Estimated by a model fitted to DFT

## monoclinic hafnia (space group #14), vacancy–Re complex (V_Hf–Re_Hf)
surrogate HSE06 results
complex binding energy for neutral defects (positive means attraction): 4.48 eV

## monoclinic ZrO2 (space group P21/c), C on Zr's site next to interstitial O
ML-estimated HSE06 results
complex binding energy for (C_Zr-O_i)^• formed from C_Zr^× + O_i^• (positive means attraction): 1.26 eV

## germanium, Cu_i diffusion, q=0
ML-predicted HSE06 results
migration barrier: 0.17 eV

## bixbyite indium(III) oxide (space group #206), Li–Cl complex (Li_i–Cl_O)
ML-predicted HSE06 results
complex binding energy for neutral defects (positive means attraction): -0.29 eV

## zinc-blende SiGe, Be–B complex (Be_i–B_Ge), an ordered alloy
ML-HSE06 results
remark: shallow levels aren't counted
transition level (+/−) below Ec: 0.45 eV

## 4H-silicon carbide (space group #186), N–Mg complex (N_Si–Mg_Si)
ML-HSE06 results
complex binding energy for (Mg_Si-N_Si)′′ formed from Mg_Si′′ + N_Si^× (positive means attraction): 0.66 eV

## θ-aluminum oxide, vacancy-assisted diffusion of substitutional Re on Al sites, q=-3
estimated r2SCAN results
migration barrier: 3.05 eV

## α-quartz silicon dioxide, H_i diffusion, q=-1
surrogate HSE06 results
migration barrier: 0.82 eV